Surrogate-model predictions

formula  space group  system  functional  remark  result
bixbyite In2O3  Ia-3  substitutional tin on the indium sublattice beside a barium atom occupying an indium site  ML-HSE06  -  binding energy with pair and constituents neutral 2.33 eV
Si2N2O  Cmc21  Ge migration by the interstitial mechanism, orthorhombic, charge +4  ML-r2SCAN  -  energy barrier for diffusion (excluding formation) 1.21 eV
bromellite (BeO)  -  C-on-Be substitution in the first coordination shell of the Si-on-Be substitution  surrogate HSE06  shallow levels aren't counted  ε(0/-2) above the valence band maximum 7.01 eV
4H-SiC  -  substitutional Mg on the Si site next to the F-on-C substitution  ML-predicted HSE06  -  neutral binding energy 5.74 eV
corundum (Al2O3)  -  complex formed by carbon at the aluminum position and vanadium at an interstitial site  surrogate HSE06  shallow levels aren't counted  (3+/2+) CTL above the VBM 2.8 eV
hexagonal GaN  -  complex of a B_Ga substitution and tellurium substituting for nitrogen  ML-predicted HSE06  -  binding energy for B_Ga(0) + Te_N(+2) → B_Ga–Te_N(+2) 1.37 eV
c-Si  -  extra Cr atom between lattice sites and N on the Si sublattice side by side  surrogate HSE06  -  binding energy (positive if they attract) (Fermi level at the valence band's top) 0.72 eV
monoclinic HfO2  -  substitutional Ti on the Hf site in the first coordination shell of one Se atom in place of a host O atom  estimated HSE06  -  binding energy at E_F = the host's own trapped hole's level 0.34 eV
α-quartz SiO2  -  beryllium at a silicon site paired with a Ge_Si substitution  estimated HSE06  -  binding energy (positive if they attract) (Fermi level at mid-gap) 0.14 eV
wurtzite AlN  -  Na at a site normally held by Al directly beside S substituting for N  ML-predicted HSE06  -  binding energy (positive if they attract) (Na_Al(0) + S_N(+1) → Na_Al–S_N(+1)) 0.79 eV
β-Ga2O3  -  Ag on Ga's site next to P on O's site  estimated HSE06  -  binding energy (positive if they attract) (between neutral defects) 3.11 eV
monoclinic ZrO2  -  vacancy of O next to interstitial Li  estimated HSE06  -  binding energy for E_F pinned at the conduction band's bottom 0.98 eV